SnIn3F9 (P21/m, monoclinic) | ML-r2SCAN | modulus of elasticity in tension: 49.5 GPa